Rough figures, taken from calculations and perturbed at random.

For Y migration by the vacancy mechanism in GeO2 (P42/mnm, rutile, on Ge's site, paired with a vacancy of Ge, charge -5) (remark: The guest and the vacancy have formal charges of one sign, so they may repel, and be kept together only by the definition), the E$_{m}$ (3D, upper bound) expected from approximate r²SCAN is 3.0 eV.
The approximate r²SCAN functional places the E$_{m}$ (3D, upper bound) for Zr migration by the interstitial mechanism in Al2O3 (C2/m, θ-phase, charge +4) (remark: r2SCAN's barrier changed by +0.51 eV from the smaller supercell to the larger, so it may not be converged in the cell's size; In r2SCAN a form with the displaced host atom further from the guest, or the host further rearranged, lies up to 0.3 eV below the lowest compact form) at about 3.6 eV.
The entry for diffusion of the Sr$_{Ti}$-v$_{Ti}$ complex in anatase O$_{2}$Ti (I4$_{1}$/amd, #141, q = -6) (remark: The guest and the vacancy have formal charges of one sign, so they may repel, and be kept together only by the definition) records the approximate r²SCAN E$_{m}$ (3D, upper bound) as 2.55 eV.
Approximate r²SCAN predicts the E$_{m}$ in the (0 1 0) plane (upper bound) for migration of the Ta interstitial in ordered ferroelectric HfO$_{4}$Zr (Pc, #7, q = +2, unpaired electrons: 1) to be about 1.9 eV.
Modelling migration of the Ge interstitial in GaN (q = +2) with approximate r²SCAN, one finds that the E$_{m}$ (3D, upper bound) is about 0.8 eV.
The value we adopt for the approximate r²SCAN E$_{m}$ (3D, upper bound) of diffusion of the Be$_{Al}$-v$_{Al}$ complex in AlN (q = -4) (remark: The guest and the vacancy have formal charges of one sign, so they may repel, and be kept together only by the definition) is 2.00 eV.
For migration of the P interstitial in α-quartz GeO$_{2}$ (P3$_{1}$21, #152, q = +5), approximate r²SCAN gives the E$_{m}$ (3D, upper bound) as about 2.43 eV.
Here the E$_{m}$ (3D, upper bound) for diffusion of the F$_{O}$-v$_{O}$ complex in OZn (q = +1) is given by approximate r²SCAN as about 2.65 eV.
This section concerns diffusion of the N$_{O}$-v$_{O}$ complex in OZn (q = +1), whose E$_{m}$ (3D, upper bound) in approximate r²SCAN is about 1.49 eV.
When La migration by the vacancy mechanism in SnO2 (P42/mnm, rutile, on Sn's site, paired with a vacancy of Sn, charge -5) (remark: The guest and the vacancy have formal charges of one sign, so they may repel, and be kept together only by the definition) is treated with approximate r²SCAN, the E$_{m}$ (3D, upper bound) is about 4.21 eV.
If you need the E$_{m}$ (3D, upper bound) for migration of the F interstitial in corundum Al$_{2}$O$_{3}$ (R-3c, #167, q = +1) (remark: At the highest saddle the closed shell isn't the lowest electronic state), approximate r²SCAN gives about 2.13 eV.
The approximate r²SCAN result for the E$_{m}$ (3D, upper bound) of diffusion of the Be$_{Ga}$-v$_{Ga}$ complex in β-Ga$_{2}$O$_{3}$ (C2/m, #12, q = -4) (remark: The guest and the vacancy have formal charges of one sign, so they may repel, and be kept together only by the definition) is about 2.06 eV.
The short answer is that the approximate r²SCAN E$_{m}$ (3D, upper bound) for migration of the O interstitial in AlN (q = -2) is about 1.36 eV.
If approximate r²SCAN is used for Ge migration by the interstitial mechanism in BeO (P63mc, wurtzite, charge 0), the resulting E$_{m}$ (3D, upper bound) is 1.00 eV.
Using approximate r²SCAN, we find that the E$_{m}$ (3D, upper bound) for migration of the Al interstitial in orthorhombic N$_{2}$OSi$_{2}$ (Cmc2$_{1}$, #36, q = +1) is 2.7 eV.
